Approximate values from a learned model for real and hypothetical materials (not calculations)

Calculations on Bi6MnS10 [R-3m] with ML-r2SCAN+rVV10 yield a hole eff. mass of 1.4 m_0.

With ML-r2SCAN+rVV10, we obtain for trigonal LaSeBr [P3m1, No. 156] a hole eff. mass of 1.4 m_0.

Calculations on monoclinic Y2Ac2Te2SeN2 [C2/m, No. 12] with ML-r2SCAN+rVV10 yield a hole eff. mass of 0.5 m_0.

Calculations on tetragonal Cr3Ca4O9 [I4/m, No. 87] with ML-r2SCAN+U yield a hole eff. mass of 5 m_0.

With ML-DFT (r2SCAN), we obtain for triclinic MnAgY2O6 [P1, No. 1] a hole eff. mass of 4 m_0.

With ML-r2SCAN+rVV10, we obtain for monoclinic Ag4Ga2BaCl12 [C2/m, No. 12] a hole eff. mass of 3 m_0.

Calculations on Ta9Sn2I6Br19O3 [P3m1] with ML-r2SCAN+rVV10 yield a hole eff. mass of 9 m_0.

With ML-r2SCAN+rVV10, we obtain for Ge2MnSnTe3Se [Cm] a hole eff. mass of 0.4 m_0.

Calculations on SnGeTeS2 [Pmn21] with ML-r2SCAN+rVV10 yield a hole eff. mass of 0.6 m_0.

With ML-r2SCAN+rVV10, we obtain for monoclinic SrH7N7O4 [Pc, No. 7] a hole eff. mass of 9 m_0.

Calculations on triclinic NaGeS2 [P-1, No. 2] with ML-HSE06 with spin-orbit coupling where it matters, averaged at 300 K, over all directions yield an average hole effective mass (HSE06) of 1.5 m_0.

Calculations on Ca3CrN4 [I-4] with ML-DFT (r2SCAN) yield a hole eff. mass of 3.2 m_0.

Calculations on triclinic C18H16ZnN5O4 [P-1, No. 2] with ML-r2SCAN+rVV10 yield a hole eff. mass of 14 m_0.

Calculations on orthorhombic Ga2InRbF8 [Pmmn, No. 59] with ML-r2SCAN+rVV10 yield a hole eff. mass of 4 m_0.

With ML-DFT (r2SCAN), we obtain for triclinic Ag2InAlHf2As2O13 [P1, No. 1] a hole eff. mass of 8 m_0.

Calculations on triclinic CuAg2AsH4 [P1, No. 1] with ML-DFT (r2SCAN) yield a hole eff. mass of 0.6 m_0.